Formula & Symmetry & Theory & Imaginary part of the interband dielectric function at 3 eV \\
\hline
GaAg & P-6m2, No. 187 & ML-r2SCAN meta-GGA & 8.5 \\
Cr5Mg2Tm3Ge5 & P-62m, No. 189 & ML-r2SCAN meta-GGA & 15.6 \\
Y12Sr2P7 & P-6, No. 174 & ML-r2SCAN meta-GGA & 8.1 \\
MnNb6Ti2 & P-1, No. 2 & ML-r2SCAN meta-GGA & 17.9 \\
AuCa2Si3 & Fmmm, No. 69 & ML-r2SCAN meta-GGA & 14.3 \\
Ca3Y6Zr15N14 & Pmn21 & ML-r2SCAN meta-GGA & 7.63 \\
Ta3Pd2Zr2 & C2/m, No. 12 & ML-r2SCAN meta-GGA & 15.2 \\
Ir2AgSr3Na8 & P63/mmc, No. 194 & ML-r2SCAN meta-GGA & 4.43 \\
Ir2Sc2La & I4/mmm, No. 139 & ML-r2SCAN meta-GGA & 15.7 \\
Ta3Fe4 & I4/mmm & ML-r2SCAN meta-GGA & 21.1 \\
Pd4Y3Ni & P4/mmm, No. 123 & ML-r2SCAN meta-GGA & 9.0 \\
IrRuNiTa & Pmmm, No. 47 & ML-r2SCAN meta-GGA & 30.6 \\
W5Ni & Cmmm, No. 65 & ML-r2SCAN meta-GGA & 21.3 \\
Sn4Ga2Al5 & C2/m, No. 12 & ML-r2SCAN meta-GGA & 9.8 \\
NiCu2Ge & Fmmm, No. 69 & ML-r2SCAN meta-GGA & 11.4 \\
Re2GaCo5Zr2 & P4/mbm, No. 127 & ML-r2SCAN meta-GGA & 24.2 \\